Estimated by a model fitted to DFT

P63/mmc Be(10-10) on Im-3m Fe(110) / surrogate r2SCAN+rVV10 / separation work 4.62 J m-2
Fd-3m MgAl2O4(100) on Fm-3m LiI(100) / surrogate r2SCAN+rVV10 / separation work 1.16 J m-2
Zn(0001) coating on Ti-terminated Ti2GaC(0001) / surrogate r2SCAN+rVV10 (remark: this method has passed no lab check, and failed one on pairs that react) / ideal work of separation (W_sep) 3.52 J m-2
P63/mmc AlTi4N3(0001) on Pca21 HfO2(100) / surrogate r2SCAN+rVV10 (remark: this method failed a lab check: work of separation) / separation work 2.92 J m-2
tetragonal Ta2B(101) on top of cubic Ir(111) / surrogate r2SCAN+rVV10 / separation work 5.53 J m-2
WC-type MoP(10-10) on top of tetragonal CuGaS2(101) / surrogate r2SCAN+rVV10 (remark: this method failed a lab check: work of separation) / separation work 0.95 J m-2
orthorhombic W2C(101) on top of half-Heusler LiAlSi(110) / surrogate r2SCAN+rVV10 (remark: this method failed a lab check: work of separation) / separation work 3.09 J m-2
P63/mmc MnAs(10-10) on R-3 Y6WO12(11-20) / surrogate r2SCAN+rVV10 (remark: this method failed a lab check: work of separation) / separation work 0.68 J m-2
cubic MgAg(111) on top of orthorhombic BaCl2(001) / surrogate r2SCAN+rVV10 (remark: this method failed a lab check: work of separation) / separation work 0.7 J m-2
cubic YZn(100) on top of hexagonal Re(10-11) / surrogate r2SCAN+rVV10 / separation work 3.96 J m-2
Pm-3m TbMg(100) on Pnnm RuP2(101) / surrogate r2SCAN+rVV10 (remark: this method failed a lab check: work of separation) / separation work 3.6 J m-2
tetragonal CdZnTe2(112) [zincblende (110)] on top of rhombohedral KSmS2(10-14) / surrogate r2SCAN+rVV10 / separation work 0.39 J m-2
monoclinic TaAs2(20-1) on top of rock-salt LiI(100) / surrogate r2SCAN+rVV10 (remark: this method failed a lab check: work of separation) / separation work 0.31 J m-2
Tl(0001) coating on NbB(010) / surrogate r2SCAN+rVV10 (remark: this method has passed no lab check, and failed one on pairs that react) / ideal work of separation (W_sep) 2.26 J m-2
cubic MgAg(100) on top of C15 HfMo2(100) / surrogate r2SCAN+rVV10 / separation work 3.1 J m-2
hexagonal Zr5Al3C(10-11) on top of β-Mo2N(101) / surrogate r2SCAN+rVV10 / separation work 4.53 J m-2
hexagonal Ru(10-11) on top of orthorhombic Na2PtO2(011) / surrogate r2SCAN+rVV10 (remark: this method failed a lab check: work of separation) / separation work 0.89 J m-2
C15 NdMg2(100) on top of cubic TiNiSn(110) / surrogate r2SCAN+rVV10 (remark: this method failed a lab check: work of separation) / separation work 2.62 J m-2
Al(111) on W5Si3(101) (W5Si3 structure) / surrogate r2SCAN+rVV10 (remark: this method has passed no lab check, and failed one on pairs that react) / ideal work of separation (W_sep) 3.3 J m-2
cubic ScPd3(100) on top of tetragonal PtS(101) / surrogate r2SCAN+rVV10 (remark: this method failed a lab check: work of separation) / separation work 2.67 J m-2
hexagonal TaSi2(10-11) on top of cubic HfRu(110) / surrogate r2SCAN+rVV10 / separation work 4.21 J m-2
cubic NaCl(100) on top of orthorhombic SiSe2(110) / surrogate r2SCAN+rVV10 / separation work 0.16 J m-2
P4/nmm Ta2Se(001) on Pmc21 AlInN2(010) [wurtzite (10-10)] / surrogate r2SCAN+rVV10 (remark: this method failed a lab check: work of separation) / separation work 0.61 J m-2
CsCl-type ThTe(111) on top of monoclinic Sc2Si2O7(110) / surrogate r2SCAN+rVV10 (remark: this method failed a lab check: work of separation) / separation work 1.51 J m-2
P6/mmm ScB2(0001) on Pmmn Cu3Al(001) / surrogate r2SCAN+rVV10 / separation work 3.89 J m-2
C49 ZrSi2(001) on top of rhombohedral Ba2NF(0001) / surrogate r2SCAN+rVV10 (remark: this method failed a lab check: work of separation) / separation work 0.94 J m-2
tetragonal Zr2Si(101) on top of orthorhombic ScGe(111) / surrogate r2SCAN+rVV10 / separation work 3.07 J m-2
Fm-3m Cu(110) on P63/mmc ZrNi3(10-10) / surrogate r2SCAN+rVV10 / separation work 3.72 J m-2
fcc Ag(100) on top of monoclinic BiVO4(110) / surrogate r2SCAN+rVV10 (remark: this method failed a lab check: work of separation) / separation work 0.74 J m-2
cubic YP(100) on top of orthorhombic Nb3B4(001) / surrogate r2SCAN+rVV10 / separation work 2.37 J m-2
trigonal Ag2F(10-10) on top of hcp Tl(0001) / surrogate r2SCAN+rVV10 / separation work 1.18 J m-2
L12 CuAu3(111) on top of orthorhombic YSi(010) / surrogate r2SCAN+rVV10 / separation work 2.48 J m-2